Estimated by a model fitted to DFT

* BAs (F-43m), La migration by the vacancy mechanism, zinc-blende, on B's site, paired with a vacancy of B, charge +3: ML-predicted DFT-r2SCAN migration barrier 3.94 eV
* orthorhombic NiSi (Pnma), V_Si-mediated Sn_Si diffusion: ML-predicted DFT-r2SCAN migration barrier 1.87 eV
* β-Si3N4 (P6_3/m), migration of the O interstitial, q = +2: ML-DFT-r2SCAN migration barrier 1.2 eV
* Sc2O3 (Ia-3), Pd migration by the interstitial mechanism, bixbyite, charge 0: ML-DFT-HSE06 migration barrier 1 eV
* SiC (F-43m), Ru migration by the interstitial mechanism, 3C, charge +3: ML-DFT-r2SCAN migration barrier 2.91 eV
* Ru (P63/mmc), O migration by the vacancy mechanism, hcp, on Ru's site, paired with a vacancy of Ru: estimated DFT-r2SCAN migration barrier 1.48 eV
* zinc-blende ZnS (F-43m), migration of the F interstitial, q = +1: surrogate DFT-r2SCAN migration barrier 1.26 eV
* tetragonal ZrO2 (P4_2/nmc), migration of the Ru interstitial, q = +3: ML-estimated DFT-r2SCAN migration barrier 2.71 eV
* zinc-blende ZnSe (F-43m), V_Se-mediated C_Se diffusion, q = +2: surrogate DFT-HSE06 migration barrier 1.81 eV
* fcc Ag (Fm-3m), V_Ag-mediated Re_Ag diffusion: estimated DFT-r2SCAN migration barrier 1 eV
* Ga2O3 (C2/m), vanadium migration by the interstitial mechanism, β-phase, charge +1: ML-estimated DFT-r2SCAN migration barrier 0.71 eV
* zinc-blende BN (F-43m), migration of the Re interstitial, q = +1: ML-estimated DFT-r2SCAN migration barrier 2.25 eV
* wurtzite BeO (P6_3mc), migration of the P interstitial, q = +1: ML-estimated DFT-r2SCAN migration barrier 1.49 eV
* La2O3 (P-3m1), Ta migration by the interstitial mechanism, hexagonal, charge +1: ML-DFT-r2SCAN migration barrier 1.44 eV
* diamond-cubic Ge (Fd-3m), V_Ge-mediated Fe_Ge diffusion, q = +1: ML-estimated DFT-r2SCAN migration barrier 0.98 eV
* Y2O3 (Ia-3), Hf migration by the vacancy mechanism, bixbyite, on Y's site, paired with a vacancy of Y, charge -2: ML-DFT-HSE06 migration barrier 3.2 eV
* Cu2O (Pn-3m), W migration by the interstitial mechanism, cuprite, charge +1: ML-estimated DFT-r2SCAN migration barrier 1.17 eV
* wurtzite ZnO (P6_3mc), migration of the Mn interstitial, q = +3: ML-DFT-HSE06 migration barrier 0.93 eV
* TiO2 (I41/amd), F migration by the interstitial mechanism, anatase, charge -1: ML-predicted DFT-r2SCAN migration barrier 0.58 eV
* diamond-cubic Si (Fd-3m), V_Si-mediated I_Si diffusion, q = -1: ML-estimated DFT-r2SCAN migration barrier 1.89 eV
* zinc-blende GaP (F-43m), migration of the Se interstitial, q = 0: surrogate DFT-r2SCAN migration barrier 0.91 eV
* LiTaO3 (R3c), Br migration by the interstitial mechanism, rhombohedral, charge -1: ML-predicted DFT-r2SCAN migration barrier 1.06 eV
* NiSi2 (Fm-3m), Mo migration by the vacancy mechanism, fluorite-type, on Si's site, paired with a vacancy of Si: surrogate DFT-r2SCAN migration barrier 1.95 eV
* bulk 2H-MoS2 (P6_3/mmc), migration of the Pt interstitial, q = +1: ML-predicted DFT-r2SCAN migration barrier 0.77 eV
* Co (P63/mmc), N migration by the vacancy mechanism, hcp, on Co's site, paired with a vacancy of Co: surrogate DFT-r2SCAN migration barrier 0.9 eV
* zircon-type HfSiO4 (I4_1/amd), migration of the Ag interstitial, q = +2: surrogate DFT-HSE06 migration barrier 0.28 eV
* zinc-blende ZnTe (F-43m), migration of the La interstitial, q = +1: estimated DFT-r2SCAN migration barrier 1.28 eV
* zinc-blende GaSb (F-43m), migration of the O interstitial, q = -2: estimated DFT-HSE06 migration barrier 1.58 eV
* θ-Al2O3 (C2/m), migration of the Se interstitial, q = -2: ML-predicted DFT-r2SCAN migration barrier 1.42 eV